Estimated by a model fitted to DFT

a ZrGe(010)/ScSb(100) stack was studied in ML-r²SCAN+rVV10, where its separation work equals 1.46 J m-2.
Within ML-r²SCAN+rVV10, Pm-3m ScRh3(100) on Fd-3m MgCu2(110) is found to have a separation work of 3.98 J m-2.
R-3m PtCoO2(01-12) on I-42d CuInS2(101) was studied in ML-r²SCAN+rVV10 (remark: this method failed a lab check: work of separation), where its separation work equals 1.17 J m-2.
Na2O(111) (antifluorite structure) with a Sr(111) overlayer was studied in ML-r²SCAN+rVV10 (remark: this method failed a lab check: a work of adhesion's change between two substrates), where its ideal work of separation (W_sep) equals 0.36 J m-2.
a RhSi(110)/Pt2Si3(10-10) stack was studied in ML-r²SCAN+rVV10, where its separation work equals 2.55 J m-2.
a Na(100)/MgGeAs2(110) stack was studied in ML-r²SCAN+rVV10 (remark: this method failed a lab check: work of separation), where its separation work equals 1.17 J m-2.
a Sr(0001)/Co2AlSi2(0001) stack was studied in ML-r²SCAN+rVV10, where its separation work equals 2.14 J m-2.
a Nb3Sn(100)/Cu2ZnSnS4(100) stack was studied in ML-r²SCAN+rVV10 (remark: this method failed a lab check: work of separation), where its separation work equals 2.72 J m-2.
Within ML-r²SCAN+rVV10, I4/mmm Ba2PbO4(112) on P-3m1 BaMg2Bi2(10-11) is found to have a separation work of 1.29 J m-2.
a Hf5Si3(10-10)/PtIn2(110) stack was studied in ML-r²SCAN+rVV10, where its separation work equals 3.06 J m-2.
a Cu3Al(001)/Ta2C(10-10) stack was studied in ML-r²SCAN+rVV10, where its separation work equals 4.2 J m-2.
a Co2MnGe(111)/RbHoS2(11-20) stack was studied in ML-r²SCAN+rVV10 (remark: this method failed a lab check: work of separation), where its separation work equals 1.6 J m-2.
Within ML-r²SCAN+rVV10, a CuSe2(101)/CsHgF3(100) stack (remark: this method failed a lab check: work of separation) is found to have a separation work of 0.67 J m-2.
a Fe2B(001)/LaPb3(111) stack was studied in ML-r²SCAN+rVV10, where its separation work equals 2.4 J m-2.
P4/mmm FePt(001) on R-3m Sb(0001) was studied in ML-r²SCAN+rVV10, where its separation work equals 2.39 J m-2.
Pm-3m Ni3Si(100) on C2/m CoGe(110) was studied in ML-r²SCAN+rVV10, where its separation work equals 4.18 J m-2.
C2/m Y2Si2O7(110) on F-43m NbRuSb(110) was studied in ML-r²SCAN+rVV10, where its separation work equals 1.33 J m-2.
a Pt3Si(10-1)/Mo(100) stack was studied in ML-r²SCAN+rVV10, where its separation work equals 4.78 J m-2.
a SrCl2(111)/Si2CN4(100) stack was studied in ML-r²SCAN+rVV10, where its separation work equals 0.41 J m-2.
a BaNbO3(110)/YGe(111) stack was studied in ML-r²SCAN+rVV10, where its separation work equals 1.49 J m-2.
Within ML-r²SCAN+rVV10, a LaSn3(100)/CuS(0001) stack is found to have a separation work of 2.07 J m-2.
Within ML-r²SCAN+rVV10, P-421c Pd4Se(110) on Fm-3m Pt(100) is found to have a separation work of 3.89 J m-2.
a MgBr2(0001)/GaAsO4(0001) stack was studied in ML-r²SCAN+rVV10, where its separation work equals 0.28 J m-2.
Within ML-r²SCAN+rVV10, an ErMg(100)/NdCd(110) stack is found to have a separation work of 2.04 J m-2.
Within ML-r²SCAN+rVV10, an YB4(001)/NaI(100) stack (remark: this method failed a lab check: work of separation) is found to have a separation work of 0.89 J m-2.
P-4m2 Si3Ge(112) [diamond structure (110)] on Pnma MoO3(100) was studied in ML-r²SCAN+rVV10, where its separation work equals 1.64 J m-2.
Within ML-r²SCAN+rVV10, a Ru(10-11)/PdSi(111) stack is found to have a separation work of 4.47 J m-2.
a PaIr3(110)/Nd2S3(101) stack was studied in ML-r²SCAN+rVV10 (remark: this method failed a lab check: work of separation), where its separation work equals 2.15 J m-2.
a CuGaSe2(101)/LiZnP(110) stack was studied in ML-r²SCAN+rVV10, where its separation work equals 0.67 J m-2.
a Ti(0001)/PdAs2(110) stack was studied in ML-r²SCAN+rVV10, where its separation work equals 3.63 J m-2.
a CoSi2(111)/MoP(10-11) stack was studied in ML-r²SCAN+rVV10, where its separation work equals 3.14 J m-2.
a Ti3O(0001)/ZrSiSe(001) stack was studied in ML-r²SCAN+rVV10, where its separation work equals 2.66 J m-2.